Approximate values from a learned model for possibly hypothetical materials (not calculations):

| formula | space group | system | theory | remark | result |
|---|---|---|---|---|---|
| Li6SbAs | I41/amd | Li on Sb's site | ML-r2SCAN with HSE06 band edges | further charges may be stable | ε(0/-1) − Ev 1.09 eV |
| Np4TeH4SeS2 | Pm, No. 6 | Te_i center, in the growth regime where the defect forms most readily | ML-r2SCAN with HSE06 band edges | further charges may be stable | formation energy for EF in the middle of the band gap 3.92 eV |
| Ba in Ag at 600 K | - | - | ML-r²SCAN | - | free energy of grain boundary segregation -1.36 eV |
| Bi2MgSe4 | P42/mbc, No. 135 | - | ML-r²SCAN | - | estimated band-gap energy 1.10 eV |
| amorphous Ta61Si26Ti13 oxide | - | - | ML-r2SCAN with HSE06's shift | a learned potential made the glass; this method failed a lab check | estimated Tauc gap 4.60 eV |
| film of antifluorite Li2O(111) on hexagonal Mg(0001) | - | - | ML-r2SCAN+rVV10 | this method failed a lab check | work of separation W_sep 0.35 J/m^2 |
| TiNb3B8 | P6/mmm, No. 191 | - | ML-r2SCAN, quasi-harmonic to first order | - | average linear CTE at 300 K (r2SCAN) 5.9 ppm/°C |
| ScNiSi on CdTe(110) | - | - | ML-r2SCAN with HSE06 band edges | this method failed a lab check | n-type Schottky barrier 0.00 eV |
| YAg3Zn12 | Pmmm, No. 47 | - | ML-r²SCAN | - | estimated band-gap energy 0.00 eV |
| ML MoSSe (Se side down) supported on Sb(01-12) | - | - | ML-r2SCAN+rVV10 | - | work of adhesion W_adh for rigid separation 0.36 J/m^2 |
| amorphous 71Ta2O5–24Ga2O3–5Bi2O3 (mol%) | - | - | ML-r²SCAN | a learned potential made the glass | εs 16.2 |
| Pd5Au7 | P-31m, No. 162 | - | ML-r²SCAN | - | bare plasma frequency ωpl 5.87 eV |